Machine-learning estimates for possibly hypothetical materials (not simulated directly).

With ML-r²SCAN+rVV10 with HSE06 band edges, we obtain for a Nb (110) contact on BaSnO₃ (100) (remark: this method failed a lab check) an n-SBH of -0.74 eV.